Rough figures, taken from calculations and perturbed at random.

In this work, the segregation free energy at grain boundaries (ΔF_seg) for In in W at 750 K at the approximate DFT (r2SCAN) level is about -1.5 eV.
Checked the approximate hybrid DFT (HSE06) E_bind (neutral pair from neutral constituents, positive means attraction) for the B_{C}–V_{C} pair in cubic diamond (carbon) and got about 3.3 eV.
Here the E_m (3D) for Ga-vacancy-assisted migration of Ga-site Ca in gallium monoarsenide (4- charge state) (remark: The guest and the vacancy have formal charges of one sign, so they may repel, and be kept together only by the definition; The r2SCAN search in 216 sites also met a path whose top is at only about 1.9 eV; The lowest form's or the saddle's largest moves, in the smaller cell and then in HSE06, add up to over 0.8 Å, so HSE06's value is less sure) is given by approximate hybrid DFT (HSE06) as about 2.35 eV.
According to approximate DFT (r2SCAN), the E_a for diffusion for Mo-vacancy-assisted migration of Mo-site Au in molybdenum equals about 3.57 eV.
This section concerns the F_{O}–N_{i} pair in monoclinic hafnium(IV) oxide (remark: F_O–N_i can rearrange into a lower defect), whose metastable E(1+/0) - E_VBM in approximate PBE0 is about 2.71 eV.
The approximate hybrid DFT (HSE06) result for the E_CBM - E(1−/2−) of the C_{B}–O_{N} pair in h-boron nitride (P6_3/mmc) is about 0.2 eV.
For the S_{Si}–F_{i} pair in elemental silicon, the E_bind (Fermi level in the middle of the gap, positive means attraction) expected from approximate hybrid DFT (HSE06) is 1.83 eV.
Approximate DFT (r2SCAN) | phosphorus replacing germanium or silicon at the interface of Si0.5Ge0.5 grown on (001)-oriented germanium (impurity sheet density 0.78×10¹⁴ cm⁻²) (remark: the alloy is an ordered stand-in) | segregation energy from bulk Si0.5Ge0.5 | about 0.09 eV
Approximate PBE0 E(1+/0) - E_VBM for the Ti_{In}–Zn_{In} pair in c-diindium trioxide: about 1.01 eV.
The entry for Cu diffusing interstitially in tetragonal tin(II) oxide (1+ charge state) records the approximate DFT (r2SCAN) upper limit of the migration energy for three-dimensional diffusion as 1.86 eV.
Checked the approximate DFT (r2SCAN) E_c(AlN) - E_c(GaN) for the AlN/GaN(0001) heterojunction and got 1.59 eV.
Going by approximate r2SCAN+rVV10 with HSE06 band edges, the E_v(SiGe) - E_v(NdS2) for SiGe(110) (F-43m) on a NdS2(100) (P2_1/c) substrate (remark: 4f levels left out) should be about 0.92 eV.
The entry for substitutional S on Ge or Si sites at the Ge/Si(001) interface (impurity sheet density 1.69×10¹⁴ cm⁻²) records the approximate hybrid DFT (HSE06) E(Si site, interior of Si) − E(main interface site) as about 0.03 eV.
Checked the approximate hybrid DFT (HSE06) E_bind ((Ga_{Ge}-H_{i})[0] from Ga_{Ge}[1−] + H_{i}[1+], positive means attraction) for the Ga_{Ge}–H_{i} pair in tetragonal germanium(IV) oxide and got about 0.81 eV.
Approximate r2SCAN+rVV10 with HSE06 band edges predicts the E_v(Ba2PbO4) - E_v(InAs) for Ba2PbO4(001) (I4/mmm) on an InAs(100) (F-43m) substrate to be about -1.80 eV.
The table lists the approximate HSE06+SOC E_v(Al0.0625Ga0.9375Sb) - E_v(Al0.6875Ga0.3125As0.1875Sb0.8125) for the interface of Ga0.9375Al0.0625Sb with Al0.6875Ga0.3125As0.1875Sb0.8125, coherently strained to (001)-oriented GaSb as 0.30 eV.
The ΔE relative to the closest pair (lowest found, q = -2, d = 4.5 Å) for the Cd_{Ga}–Zn_{Ga} pair in gallium mononitride, according to approximate DFT (r2SCAN), is -0.15 eV.
